Machine-learning estimates, not calculations

Q: What does estimated r²SCAN+rVV10 give for Al (100) grown on Nb (111)?
A: The work of interfacial separation is 3.7 J/m^2.

Task: estimate the estimated r²SCAN+rVV10 result for Im-3m V(110) on Pcca BiGaO3(001) (remark: this method failed a lab check: work of separation).
Answer: work of interfacial separation 2.73 J/m^2

Task: estimate the estimated r²SCAN+rVV10 result for TaGe2 (10-10) grown on FeP2 (010) (remark: this method failed a lab check: work of separation).
Answer: work of interfacial separation 2.69 J/m^2

Q: What does estimated r²SCAN+rVV10 give for Fm-3m Co(100) on Im-3m Mo(110)?
A: The work of interfacial separation is 4.89 J/m^2.